Surrogate-model predictions

| crystal | symmetry | case | method | result |
|---|---|---|---|---|
| monoclinic HfO2 | - | pair made of a Mn-for-Hf substitution and a Si-for-Hf substitution | surrogate DFT-HSE06 | binding energy (positive if they attract) (between neutral defects) 0.43 eV |
| α-Al2O3 | #167 | pair made of a Li-for-Al substitution and a Ni interstitial | ML-predicted DFT-HSE06 | binding energy (positive if they attract) (Li_Al(-2) + Ni_i(+2) → Li_Al–Ni_i(0)) 2.67 eV |
| 4H-SiC | P63mc | B on Si's site next to Mg on C's site | surrogate DFT-HSE06 | binding energy (positive if they attract) (B_Si(-1) + Mg_C(0) → B_Si–Mg_C(-1)) 1.67 eV |
| c-Si | - | pair made of a F interstitial and a Ni interstitial | estimated DFT-HSE06 | binding energy (positive if they attract) (Fermi level at mid-gap) 0.21 eV |